# A fitted model's guesses for possibly hypothetical materials

Ca3LaSi6B6P2Ru2(201) slab [Cmm2] / ML-DFT-r2SCAN / WF: 4.0 eV
Fe3Ni2Pt2(111) slab [C2/m] / ML-DFT-r2SCAN / WF: 4.5 eV
MgAg3Au2(10-10) slab [R32] / ML-DFT-r2SCAN / WF: 4.3 eV
Ni3Cu2 [Pnma], (011) surface / ML-DFT-r2SCAN / WF: 4.7 eV
LaGa3(130) slab [Cmcm] / ML-DFT-r2SCAN / WF: 3.7 eV
Ba2Au3GaGe4(113) slab [P-4m2] / ML-DFT-PBEsol / WF: 3.6 eV
ScHf3 [Cmcm], (100) surface / ML-DFT-r2SCAN / WF: 3.4 eV
TiNiZn(20-21) slab [P63/mmc] / ML-DFT-r2SCAN / WF: 4.1 eV
NaMnN2(101) slab [I-42d] / ML-r2SCAN+rVV10 / WF: 3.2 eV
O5RuGe2(010) slab [Pbam] / ML-r2SCAN+rVV10 / WF: 5.6 eV
Cu2Rh4ZnGa [P4/mmm], (001) surface / ML-DFT-r2SCAN / WF: 4.5 eV
Hf5Ag2N8(0001) slab [P-6m2] / ML-DFT-r2SCAN / WF: 4.5 eV